Approximate values from a learned model for possibly hypothetical materials (not simulated directly)

Hf6AuY (space group Pmm2, #25) | ML-r²SCAN (remark: probably metallic, and in good metals electrons carry most of the heat) | κ_min 0.536 W m-1 K-1